Machine-learning estimates, not calculations

At the ML-r2SCAN+rVV10 level, BaMoO$_4$(001) (I4$_1$/a) on a MnTiO$_3$(10$\bar{1}$4) (R$\bar{3}$) substrate shows a work of separation W$_{sep}$ of 0.9 J/m².
At the ML-r2SCAN+rVV10 level, P-4m2 CdZnTe2(100) [zincblende (110)] on I4/mmm Ba2ZnN2(110) shows a work of separation W$_{sep}$ of 0.7 J/m².
At the ML-r2SCAN+rVV10 level, Hf$_3$Te$_2$(001) (I4/mmm) on a TiAl$_3$(001) (I4/mmm) substrate shows a work of separation W$_{sep}$ of 1.6 J/m².
According to ML-r2SCAN+rVV10, Ba$_2$TiSi$_2$O$_8$(100) (P4bm) on a CdCl$_2$(0001) (R$\bar{3}$m) substrate has a work of separation W$_{sep}$ of 0.4 J/m².
At the ML-r2SCAN+rVV10 level, CaSnO$_3$(10$\bar{1}$4) (R$\bar{3}$) on a Ga$_2$AsP(100) (P$\bar{4}$m2) [zincblende (110)] substrate shows a work of separation W$_{sep}$ of 1.3 J/m².
According to ML-r2SCAN+rVV10, Cu$_2$CdSiTe$_4$(001) (I$\bar{4}$2m) on a CsBr(110) (Pm$\bar{3}$m) substrate has a work of separation W$_{sep}$ of 0.3 J/m².
At the ML-r2SCAN+rVV10 level, CuInTe$_2$(110) (I$\bar{4}$2d) on a Bi$_2$Te$_2$Se(0001) (R$\bar{3}$m) substrate shows a work of separation W$_{sep}$ of 0.2 J/m².
According to ML-r2SCAN+rVV10, Nb(100) (Im$\bar{3}$m) on an ErMg(100) (Pm$\bar{3}$m) substrate has a work of separation W$_{sep}$ of 2.9 J/m².